Estimated by a model fitted to DFT

ML-HSE run on HZO (HfZrO₄) (No. 7), Ti–P complex (Ti_Hf–P_Hf), atomically ordered alloy finished: binding energy (positive if they attract) (P_Hf(-3) + Ti_Hf(-1) → P_Hf–Ti_Hf(-4)) = -0.03 eV
ML-predicted HSE run on monoclinic hafnium oxide (No. 14), N–Fe complex (Nᵢ–Fe_Hf) (remark: shallow levels aren't counted) finished: transition level above valence band (+3/+2) = 0.66 eV
ML-predicted HSE run on zinc-blende aluminum arsenide (No. 216), Te–Ge complex (Te_As–Ge_Al) finished: binding energy (positive if they attract) (Ge_Al(+1) + Te_As(+1) + 2 e⁻ → Ge_Al–Te_As(0)) = 0.13 eV
ML-predicted HSE run on sinoite (disilicon dinitride oxide), K–C complex (Kᵢ–C_Si) finished: binding energy (positive if they attract) (between neutral defects) = 2.41 eV
ML-predicted HSE run on monoclinic zirconia, Na–Sn complex (Naᵢ–Sn_Zr) (remark: shallow levels aren't counted) finished: transition level above valence band (+1/-1) = 3.97 eV
ML-HSE run on diamond cubic Si (Fd-3m), P on Si's site next to interstitial vanadium (V, which isn't a vacancy) finished: binding energy (positive if they attract) (between neutral defects) = 0.51 eV
ML-predicted HSE run on zinc-blende gallium arsenide, H–Be complex (Hᵢ–Be_Ga) finished: binding energy (positive if they attract) (Be_Ga(-1) + H_i(-1) → Be_Ga–H_i(-2)) = -0.12 eV
estimated r²SCAN run on boron arsenide (BAs) (No. 216), V_B-mediated Zr_B diffusion, zinc-blende, neutral finished: migration barrier = 3.9 eV
surrogate HSE run on hexagonal lanthanum oxide, Mo–In complex (Mo_La–In_La) (remark: shallow levels aren't counted) finished: transition level above valence band (0/-1) = 4.33 eV
ML-estimated r²SCAN run on gallium phosphide (GaP) (No. 216), V_Ga-mediated B_Ga diffusion, zinc-blende, -3 charge state finished: migration barrier = 2.34 eV
surrogate HSE run on θ-Al2O3 (C2/m), In on Al's site next to W on Al's site finished: binding energy (positive if they attract) (In_Al(0) + W_Al(-2) → In_Al–W_Al(-2)) = 0.24 eV
ML-predicted HSE run on wurtzite gallium nitride, Cl–Ca complex (Clᵢ–Ca_Ga) finished: binding energy (positive if they attract) (Ca_Ga(-1) + Cl_i(+1) → Ca_Ga–Cl_i(0)) = 1.01 eV
estimated HSE run on IGZO (InGaZnO₄) (No. 10), Ti–B complex (Ti_Ga–B_Ga), atomically ordered alloy finished: binding energy (positive if they attract) (Fermi level at mid-gap) = 0.16 eV
ML-HSE run on tetragonal rutile tin dioxide, Ti–Ca complex (Ti_Sn–Ca_Sn) finished: binding energy (positive if they attract) (between neutral defects) = 0.83 eV
ML-predicted HSE run on yttrium oxide (Y₂O₃) (No. 206), Pᵢ migration, bixbyite, -1 charge state finished: migration barrier = 1.44 eV
ML-predicted HSE run on 4H-silicon carbide, Na–Si complex (Naᵢ–Si_C) finished: binding energy (positive if they attract) (Fermi level at the valence band's top) = -0.03 eV
estimated HSE run on zirconium silicate (ZrSiO₄) (No. 141), Cu–Mg complex (Cuᵢ–Mg_Si) finished: binding energy (positive if they attract) (Mg_Si(-1) + Cu_i(+2) → Mg_Si–Cu_i(+1)) = 2.01 eV
ML-estimated HSE run on bixbyite In2O3 (Ia-3), Sn on In's site next to interstitial Co finished: binding energy (positive if they attract) (Sn_In(+1) + Co_i(+1) → Sn_In–Co_i(+2)) = -0.43 eV
surrogate HSE run on yttrium oxyfluoride (YOF) (No. 166), Pdᵢ migration, rhombohedral, neutral finished: migration barrier = 1.18 eV
surrogate HSE run on scandium oxide (Sc₂O₃) (No. 206), Iᵢ migration, bixbyite, -1 charge state finished: migration barrier = 1.7 eV
surrogate HSE run on alpha-quartz germanium dioxide, F–Ca complex (Fᵢ–Ca_Ge) (remark: shallow levels aren't counted) finished: transition level above valence band (-1/-2) = 3.08 eV
ML-estimated HSE run on wurtzite AlN (P63mc), In on Al's site next to interstitial Na (remark: shallow levels aren't counted) finished: transition level above valence band (+1/-1) = 5.16 eV
ML-HSE run on monoclinic gallium oxide, N–Si complex (Nᵢ–Si_Ga) (remark: shallow levels aren't counted) finished: transition level below conduction band (+3/+2) = 3.24 eV
ML-predicted HSE run on boron nitride (BN) (No. 216), Co–O complex (Coᵢ–O_N) finished: binding energy (positive if they attract) (O_N(+1) + Co_i(+2) → O_N–Co_i(+3)) = -2.16 eV
estimated HSE run on CuAu-I ordered InGaAs₂, Cl–Al complex (Clᵢ–Al_In), atomically ordered alloy finished: binding energy (positive if they attract) (Al_In(0) + Cl_i(+1) → Al_In–Cl_i(+1)) = 0.32 eV
estimated r²SCAN run on YF3 (Pnma), As migration by the vacancy mechanism, orthorhombic, on F's site, paired with a vacancy of F, charge -1 finished: migration barrier = 1.52 eV
estimated HSE run on anatase titanium dioxide (No. 141), Na–Nb complex (Naᵢ–Nb_Ti) finished: binding energy (positive if they attract) (Fermi level at mid-gap) = -0.12 eV
surrogate HSE run on diamond (carbon), H–Cl complex (Hᵢ–Clᵢ) (remark: shallow levels aren't counted) finished: transition level above valence band (+2/+1) = 0.02 eV